Estimates, from a fitted model

Columns: ML-estimated bandgap [electronvolts]; ML-estimated modulus of rigidity [GPa]
Mn0.97Cd0.03O2: 1.03, 84
Cd0.99Zn0.01S: 2.45, 17.8
Gd1.2Y0.8Se3: 1.50, 31.0
P2S3: 3.11, 11.0
LiGaSSe: 3.60, 20.9
AgIn2LiS4: 2.44, 16.8
Ga0.62In0.38CuSe2: 1.34, 26.2
Ga2Ni0.99Zn0.01O4: 3.86, 79